Formula	Space group	Theory	Result
Ba6Hf3Cu2Ge3O20	P21/c	ML-r²SCAN + SOC	valence spin splitting 0.00 meV
Cu2 Pd1 Pt5	I4/mmm	ML-r²SCAN	elastic constant (C44) 97.7 GPa
Au1 Nb2 Ti1	P4mm	ML-r²SCAN	mean sound speed 2.42 km/s
Ba4 Pd9 Ru3 Ta2	P4/mmm	ML-r²SCAN	colour CIELAB (L*) 76.1
Ca1 Ge2 P2	P4_2mc	ML-r²SCAN	refractive index 3.40
Gd3Be3Sb4	I-43d	ML-r²SCAN	vibrational free energy (298 K) -19 meV/atom
Cs2BrIF8	Immm	ML-r²SCAN + SOC	r2SCAN gap with the coupling 3.40 eV
TbSm2Si3O10F	P1	ML-r²SCAN	electron density of states mass 0.63 m_e